Crystal  Method  Remark  Ec − EF at the interface [eV]
Ti3Ir/GaN(0001) stack  ML-r2SCAN with HSE06 band edges  this method failed a lab check  0.48